tin(100) deposited on tungsten trioxide (010) by ML-r2SCAN+rVV10 (remark: this method failed a lab check) => work of separation 0.53 J m-2
WPtSr$_2$O$_6$ (space group P2$_1$/c, No. 14) by ML-DFT (r2SCAN) => rigidity modulus 45.7 GPa
Al$_3$PdO$_9$ (space group C2/c, No. 15) by ML-DFT (r2SCAN) => m$_e$* 7.9 m0
P-1 Bi4O7(010) on P4/nmm Bi2OS2(001) by ML-r2SCAN+rVV10 with HSE06 band edges => barrier height for holes going from Bi$_4$O$_7$ to Bi$_2$OS$_2$ -0.38 eV